# Neural-network predictions for possibly hypothetical materials

formula; symmetry; system; method; remark; result
LiErTe₂; R3̄m; (0001) surface plane, from the bulk band edges; ML-DFT (r2SCAN); 4f levels left out; ionisation energy 4.02 eV
tetragonal Ba₃SiO₅(112)/tetragonal CaF₂(101) interface, coincidence cell 3; -; -; ML-r²SCAN+rVV10; this method failed a lab check; interfacial work of separation 0.48 J m⁻²
SmNiO3; R-3c; -; ML-DFT (r2SCAN); 4f levels left out; predicted band gap 0.00 eV
Sr2PtGe; Amm2; -; ML-r²SCAN+rVV10; -; modulus of rigidity 18.7 GPa
tungsten(VI) dichloride dioxide; Pmc2₁; P_O; ML-r²SCAN+rVV10 with HSE06 band edges; further charges may be stable; acceptor ionization energy (0/−) 2.45 eV
SrZrₓHf₁₋ₓO₃ (x = 0.25)–BaHfₓSn₁₋ₓO₃ (x = 0.75) heterointerface on PbZrO₃(001); -; -; an ML model of a dielectric-dependent hybrid with spin–orbit coupling; this method failed a lab check; VBO (SrZr₀.₂₅Hf₀.₇₅O₃ − BaHf₀.₇₅Sn₀.₂₅O₃) -0.04 eV
ZnAlVO₄; Imma; -; ML-r²SCAN+U and HSE06; -; total (electronic + ionic) dielectric constant 10.2
Mn₄AgFe₃; I4/mmm; (101) surface plane; ML-DFT (r2SCAN); -; γ_surf 1.80 J m⁻²
Rb3La2YTe6; C2/m; at 300 K; ML-DFT (r2SCAN); -; isotopically pure κph 1.69 W/mK
MnCu₅Al₆; Immm; Cuᵢ migration, path: the easiest; ML-r²SCAN on a learned potential's paths; -; migration energy ΔEm 0.28 eV
cubic ZnSe(110)/orthorhombic SrTa₂O₆(001) interface; -; -; ML-r²SCAN+rVV10; this method failed a lab check; interfacial work of separation 0.58 J m⁻²
Cr₃TiNi₂; Cmmm; -; ML-r²SCAN, from the Fermi surface; -; directionally averaged Drude plasma energy 2.84 eV
Zr2Mn3ZnS6O2; P4122; -; ML-hybrid DFT (HSE06); -; predicted band gap 1.94 eV
BaSnO₃–YInO₃ heterointerface on LaInO₃(001); -; -; an ML model of a dielectric-dependent hybrid with spin–orbit coupling; this method failed a lab check; CBO (YInO₃ − BaSnO₃) 2.11 eV
LiCaMg₂GaN₄; P2₁/c; -; ML-r²SCANh; without LO-TO splitting; highest optical phonon frequency at Γ 834 cm^-1
Si2O(O2)3; R-3m; -; ML-r²SCAN+rVV10; -; effective hole mass 6.3 m_e
Rb₃Te₂O; P6̄2m; -; ML-r²SCAN+rVV10; -; K0 16.3 GPa
Sc₃Ga₅O₁₂; Ia3̄d; F_O, in the growth regime where the defect forms most readily; ML-r²SCAN with HSE06 band edges; further charges may be stable; midgap formation energy -0.06 eV
PbPt on amorphous Al2O3; -; -; ML-DFT (r2SCAN); "a learned potential made the glass; this method failed a lab check"; effective work function (EWF) 4.16 eV
TaNi7; Fm-3m; (110) surface; ML-RPBE; -; S adsorption energy (RPBE) -2.42 eV
TiGeO₄; I4₁/amd; -; ML-hybrid DFT (HSE06); -; predicted band gap 4.41 eV
CaBiFeSiO₆; P1; -; ML-HSE06, on the structure from r²SCAN+U; -; high-frequency dielectric constant 4.14
Mo₃HSF₂₃; P4₂mc; -; ML-hybrid DFT (HSE06); -; high-frequency dielectric constant 2.07
silver mercury iodide; I4̄; -; ML-r²SCAN+rVV10; -; electron band mass 0.259 m_e